Machine-learning estimates, not calculations

When a complex of a single Sc atom replacing Hf and the Fe interstitial at nearest-neighbour separation in monoclinic HfO2 is calculated with estimated HSE06 (remark: shallow levels aren't counted), the +1/0 charge-state transition energy above the VBM is 2.68 eV.